All results below come from a machine-learned surrogate that estimates what the named method would give; none is a calculation or measurement. Some random noise has been added.

Q: What is the ML-estimated HSE06 neutral-pair binding energy (positive when the pair is more stable than its separate neutral parts) for a complex of Pd substituting for Mo and Fe at a site normally held by Mo at nearest-neighbour separation in MoS2 (P63/mmc)? A: 0.8 eV.
Note that the ML-estimated HSE06 pairing energy (isolated neutral defects minus neutral pair, positive if bound) for the nearest-neighbour pair of an interstitial Pd atom and one Zn atom in place of a host Ge atom in rutile GeO2 is 4.8 eV.
Modelling interstitial C paired with one Be atom in place of a host Mg atom at nearest-neighbour distance in MgO (Fm-3m) with ML-estimated HSE06, one finds that the binding energy (energy released when two neutral defects form a neutral pair) is 1.9 eV.
The pairing energy (isolated neutral defects minus neutral pair, positive if bound) that ML-estimated HSE06 assigns to Sn on the Mo sublattice next to one Br atom in place of a host S atom in MoS2 (P63/mmc) is 1.3 eV.
The ML-estimated HSE06 number for the binding energy of the first-neighbour pair formed by an extra Sc atom between lattice sites and interstitial Pt in zircon, ZrSiO4 (remark: all defects neutral) is about 1.68 eV.
If ML-estimated HSE06 is used for N at a site normally held by O and an extra Na atom between lattice sites side by side in hafnon, HfSiO4, the resulting defect-pair binding energy (all species neutral, positive for attraction) is about 4.56 eV.
What does ML-estimated HSE06 give for the neutral binding energy (referenced to the two isolated neutral defects, positive if pairing is favoured) of a single Si atom replacing Cd paired with a vacant Te site at nearest-neighbour distance in CdTe? 1.2 eV.
What does ML-estimated HSE06 give for the binding energy (cost of moving the two defects far apart, all species neutral) of substitutional Re on the Cd site and C on the Te sublattice in adjacent positions in the zinc-blende CdTe lattice? 3.0 eV.
Property: pair dissociation energy (energy needed to split the neutral pair into isolated neutral defects); system: a defect pair in BeO with a single Se atom replacing O next to a single La atom replacing Be; ML-estimated HSE06 value: -1.8 eV.
Checked the ML-estimated HSE06 defect binding energy (pair and separate parts all uncharged, positive means bound) for one Bi atom in place of a host Si atom immediately neighbouring Al on the Si sublattice in β-Si3N4 and got about 5.12 eV.
With exchange and correlation described by ML-estimated HSE06, the neutral-state binding energy for the nearest-neighbour configuration of a single Al adatom and a single H atom replacing Se in monolayer MoSe2 is 1.60 eV.
Applied to an interstitial Zn atom adjacent to the Ag_i defect in BAs, ML-estimated HSE06 gives the neutral-pair binding energy (positive when the pair is more stable than its separate neutral parts) as 1.41 eV.
For Se on the N sublattice in the first coordination shell of Au at an interstitial site in bulk hexagonal BN (remark: all defects neutral), the ML-estimated HSE06 defect-pair binding energy is 3.98 eV.
Next is O occupying one N site in the first coordination shell of interstitial Ta in wurtzite GaN, where ML-estimated HSE06 puts the neutral binding energy (referenced to the two isolated neutral defects, positive if pairing is favoured) at 0.64 eV.
Result for a complex of one W atom in place of a host Sc atom and one vanadium atom in an interstitial position at nearest-neighbour separation in Sc2O3 (Ia-3), ML-estimated HSE06 level, binding energy (neutral pair relative to its separate neutral parts, positive if bound): 1.33 eV.
Using ML-estimated HSE06, we find that the binding energy (energy released when two neutral defects form a neutral pair) for the 1NN complex of a single Co adatom with an adsorbed Fe atom in monolayer MoTe2 is about 1.2 eV.
System: the C interstitial and the Ta_i defect in adjacent positions in the zinc-blende CdTe lattice; functional: ML-estimated HSE06; pair dissociation energy (energy needed to split the neutral pair into isolated neutral defects): 4.1 eV.
